Machine-learning estimates for real and hypothetical materials (not simulated directly).

Crystal, Symmetry, Case, Functional, Conduction-band effective mass [mₑ]
CsK4RbNa2Br8, P63/m, -, ML-r²SCAN+rVV10, 0.40
K2TiSi3O9·H2O, P212121, -, ML-r²SCAN, 17.1
Nb3InO9, "P2_1/c, no. 14", -, ML-r²SCAN, 1.58
C4Li8Cl2O2Sn, "P2_1/c, no. 14", -, ML-r²SCAN+rVV10, 1.19
Ga2Pr2SrO7, "P4_2/mnm, no. 136", -, ML-r²SCAN, 0.46
Ta3PoIBr6, "P3m1, no. 156", -, ML-r²SCAN+rVV10, 2.27
LiMnGaF6, P-31c, -, ML-r²SCAN+U, 0.58
S10H9CdBrO8, "P-1, no. 2", -, ML-r²SCAN+rVV10, 5.9
Bi31MoAs16SeS31, Pm, -, ML-r²SCAN+rVV10, 0.35
GaAl3La3BO12, "P6_3/mcm, no. 193", carriers: electrons, "ML-HSE06 with spin-orbit coupling where it matters, over all directions", 0.76
Tl3Sb2F3Cl6, P-3m1, -, ML-r²SCAN+rVV10, 0.59
NiTi3CaK2F18, "Fm-3m, no. 225", -, ML-r²SCAN+U, 23.6